Approximate values from a learned model for materials that may not exist.

Within ML-r2SCAN+rVV10, CaPtO3 (010) [Cmcm] on top of Ba3In2O6 (001) [I4/mmm] is found to have an interface dipole barrier of -0.07 eV.
Bi1 O1 Y3 in Cmcm was studied in ML-r²SCAN, where its elastic modulus equals 111 GPa.
Ga2 Mn1 Rh4 Y1 in P4/mmm was studied in ML-r²SCAN, where its lowest-energy plasmon equals 14.8 eV.
Within ML-r2SCAN+rVV10 and r2SCAN, Ba1 Cd1 P2 Sr1 in Cmc21 is found to have a max. longitudinal piezo coefficient e of 0.81 C/m².